Output of a DFT surrogate for known or invented materials

[ML-r2SCAN] monoclinic Mo1 O6 Zn1 in P21/c, no. 14, neutral vacant O site (VO), O-rich: formation energy = 0.7 eV
[ML-RPBE] Mn2FeIr in I-4m2, (116) surface: RPBE ΔE_ads(*H) = -0.5 eV
[ML-r2SCAN] amorphous 39.9B2O3·42MgO·18.2ZrO2 (remark: a learned potential made the glass): static relative permittivity = 8
[ML-r2SCAN] tetragonal Bi1 Hf2 Sc1 in P42/mmc, no. 131: electrical resistivity at 300 K = 92 μΩ·cm
[ML-r2SCAN+rVV10] cubic Mg1 Se8 Y6 in Fm-3m, no. 225, (110) surface plane: work function φ = 2.9 eV
[ML-r2SCAN] trigonal Ba1 C6 Ga1 K1 in P-3m1, no. 164, paired C-on-Ga and Ga-on-C antisites, charge: 0: antisite pair formation energy (nearby sites) = 3.4 eV
[an ML model of a dielectric-dependent hybrid + SOC] β-Al1.25Ga0.75O3/β-Ga2O3 on β-Ga2O3(001) (remark: this method failed a lab check): valence band lineup (β-Al1.25Ga0.75O3 measured from β-Ga2O3) = -0.2 eV
[ML-HSE06] KTlIrF6 in P-31c, (3-1-21) surface, from the bulk band edges: ionisation energy = 6.8 eV
[ML-r2SCAN] ScNi2Ga–Si(001) interface: energy per unit interface area = 0.0 J/m2
[ML-PBEsol] hexagonal Co2 Ge1 Zr1 in P63/mmc, no. 194: shear modulus = 77 GPa
[ML-r2SCAN] tetragonal Ca2 Co4 Ge3 P1 in P4mm, no. 99, (001) surface plane: H adsorption energy (r2SCAN) = -0.2 eV
[ML-r2SCAN+rVV10] amorphous Ag21In21Se58 (remark: a learned potential made the glass): mass density = 6.1 g/cc
[ML-r2SCAN] amorphous ZrO2 with a largely disordered Tl3Ta overlayer, with 7 O/nm² at the interface (remark: a learned potential made the glass): unrelaxed work of separation = 2.7 J/m2
[ML-r2SCAN] triclinic iron(III) titanate (Fe2TiO5) in P-1, no. 2, neutral vacant O site (VO), O-rich: formation energy = 3.8 eV
[ML-r2SCAN on a learned potential's paths] tetragonal Mn1 Pt8 in I4/mmm, no. 139, Pt vacancy (Va_Pt) diffusion, path: the easiest: migration energy ΔEm = 1.5 eV
[ML-r2SCAN] tetragonal Cu1 La1 Ni1 Si2 in I-4m2, no. 119, (112) surface plane: γ_surf = 1.4 J/m2
[ML-HSE06 + SOC] GaAs/In0.875Ga0.125As interface on GaAs(001) (remark: this method failed a lab check): conduction band lineup (In0.875Ga0.125As measured from GaAs) = -0.6 eV
[ML-r2SCAN] tetragonal Mo1 O12 Ta13 in P4/mmm, no. 123, (201) surface plane: work function φ = 3.9 eV
[ML-r2SCAN+rVV10] GeS monolayer on a Co(0001) electrode: unrelaxed work of separation W_sep = 2.5 J/m2
[ML-r2SCAN] Co3Te4 in C2/m, (30-1) surface: γ_surf = 0.4 J/m2
[ML-r2SCAN] hexagonal Br1 Cd3 Mg8 N7 in P63mc, no. 186: E_f = -0.6 eV/atom
[ML-r2SCAN+rVV10] Fm-3m ScN(100) on top of Fm-3m CoSi2(111) (remark: this method failed a lab check): ideal work of separation = 1.8 J/m2
[ML-r2SCAN+rVV10] P63/mmc BN(0001) on top of P-43m Cu3NbS4(100) (remark: this method failed a lab check): ideal work of separation = 0.5 J/m2
[ML-r2SCAN] largely disordered Hf3Cu on amorphous Al2O3 (remark: a learned potential made the glass): unrelaxed work of separation = 4.0 J/m2